# Machine-learning estimates for materials that may not exist (not calculations)

With ML-DFT (r2SCAN), we obtain for the (0001) surface plane of MnZr$_2$ON$_2$ in P$\bar{3}$m1, No. 164 a surface energy γ of 1.03 J/m^2.
With ML-r2SCAN+rVV10, we obtain for 2L-Bi$_3$Se$_4$ (remark: this method failed a lab check) a reversible work of separation per unit interface area of 0.315 J/m^2.